Within ML-r²SCAN, Ta9ZnGa2 [P4/mmm] is found to have an interband ε2 (1.25 eV) of 34.6.
Within ML-r²SCAN, ScAg [Pm-3m] is found to have an interband ε2 (1.25 eV) of 6.6.
Within ML-r²SCAN, ZrCoPdMg [Cmmm] is found to have an interband ε2 (1.25 eV) of 23.3.
Hf4IrMn [I422] was studied in ML-r²SCAN, where its interband ε2 (1.25 eV) equals 37.8.
Within ML-r²SCAN, Sc2CuMo [P4/mmm] is found to have an interband ε2 (1.25 eV) of 24.4.
Within ML-r²SCAN, Ti5Ta5Al6 [Amm2] is found to have an interband ε2 (1.25 eV) of 36.5.
Zr4MnIr3 [I4/mmm] was studied in ML-r²SCAN, where its interband ε2 (1.25 eV) equals 30.8.
LaY3Mg2Mn2Rh4 [R-3m] was studied in ML-r²SCAN, where its interband ε2 (1.25 eV) equals 29.4.